Neural-network predictions:

We ran ML-r²SCAN+rVV10 on LiZnP(110) with a perovskite CaSnO$_{3}$(100) overlayer (remark: this method failed a lab check) and found that its work of separation is 1.44 J/m².
When Cu(110) with an YGa$_{2}$(10$\bar{1}$1) overlayer, coincidence cell 3 is calculated with ML-r²SCAN+rVV10 (remark: this method failed a lab check), the work of separation is 2.60 J/m².
We ran ML-r²SCAN+rVV10 on TaGe$_{2}$(0001) with a HfB$_{12}$(100) overlayer (remark: this method failed a lab check) and found that its work of separation is 3.49 J/m².
We ran ML-r²SCAN+rVV10 on AlF$_{3}$(01$\bar{1}$2) with a GeAsSe(001) overlayer (remark: this method failed a lab check) and found that its work of separation is 0.20 J/m².
We ran ML-r²SCAN+rVV10 on P213 PtAl(111) on I4/mmm WSi2(001) (remark: this method failed a lab check) and found that its work of separation is 3.68 J/m².
When Zn$_{2}$V$_{2}$O$_{7}$(111) with a Mo(110) overlayer is calculated with ML-r²SCAN+rVV10 (remark: this method failed a lab check), the work of separation is 2.50 J/m².
We ran ML-r²SCAN+rVV10 on P63/mmc Co(0001) on I4/mmm MoSi2(110) (remark: this method failed a lab check) and found that its work of separation is 4.38 J/m².
When SnS$_{2}$(0001) with an Y$_{6}$WO$_{12}$(10$\bar{1}$1) overlayer is calculated with ML-r²SCAN+rVV10 (remark: this method failed a lab check), the work of separation is 0.46 J/m².
When Pnma YF3(010) on R-3m KDyS2(10-14) is calculated with ML-r²SCAN+rVV10 (remark: this method failed a lab check), the work of separation is 0.55 J/m².
We ran ML-r²SCAN+rVV10 on Cu(100) with an AlInP$_{2}$(100) [zincblende (110)] overlayer, coincidence cell 4 (remark: this method failed a lab check) and found that its work of separation is 2.05 J/m².
When TaN(10$\bar{1}$0) (P$\bar{6}$2m) with a TiSi$_{2}$(010) (Fddd) overlayer is calculated with ML-r²SCAN+rVV10 (remark: this method failed a lab check), the work of separation is 3.64 J/m².
We ran ML-r²SCAN+rVV10 on Fm-3m TbAs(100) on I-42d SiO2(001) (remark: this method failed a lab check) and found that its work of separation is 1.58 J/m².
When P63/mmc BN(0001) on I4/m Nb5Se4(110) is calculated with ML-r²SCAN+rVV10 (remark: this method failed a lab check), the work of separation is 0.43 J/m².
When Ccce AuSn4(110) on Pm-3m CuAu3(111) is calculated with ML-r²SCAN+rVV10 (remark: this method failed a lab check), the work of separation is 1.66 J/m².
When Fm-3m NbN(100) on C2/c PrNbO4(010) is calculated with ML-r²SCAN+rVV10 (remark: this method failed a lab check), the work of separation is 1.20 J/m².
When GeSe(001) with a hexagonal GaN(11$\bar{2}$0) overlayer is calculated with ML-r²SCAN+rVV10 (remark: this method failed a lab check), the work of separation is 0.79 J/m².